AlScLi2Se4 in Pmn21, no. 31 / ML-r2SCAN+rVV10 / me* along c 2.9 m0
ZnCd(SeCN)4 in I-4 / ML-r2SCAN / me* along c 1.77 m0
SnPr2S5 in Pnma, no. 62 / ML-r2SCAN / me* along c 0.40 m0
KSmPdO3 in C2/m / ML-r2SCAN / me* along c 7.0 m0
Hg3Rb2F8 in C2/m, no. 12 / ML-r2SCAN+U / me* along c 0.65 m0
Fe3Mn4F18 in P-1, no. 2 / ML-r2SCAN+U / me* along c 7.3 m0
Cr3NiFr4O12 in P-1, no. 2 / ML-r2SCAN+U / me* along c 16.9 m0
CuLaSrSe3 in Pm, no. 6 / ML-r2SCAN+rVV10 / me* along c 1.05 m0
CaKCsF4 in P-42c, no. 112 / ML-r2SCAN / me* along c 0.55 m0
Al2SrTe4 in I422, no. 97 / ML-r2SCAN+rVV10 / me* along c 0.265 m0
Mg3CoBr8 in R3c / ML-r2SCAN+U+rVV10 / me* along c 29 m0
CuIn3V3RbI12 in Pc, no. 7 / ML-r2SCAN+U+rVV10 / me* along c 1.93 m0
RhSbO4 in I41md, no. 109 / ML-r2SCAN+U / me* along c 0.60 m0
Cs8SbTe4As3 in C2, no. 5 / ML-r2SCAN+rVV10 / me* along c 0.64 m0
LiK2CsO2 in Pnnm, no. 58 / ML-r2SCAN+rVV10 / me* along c 0.44 m0
HgCl2 in P42/nmc, no. 137 / ML-r2SCAN+rVV10 / me* along c 0.36 m0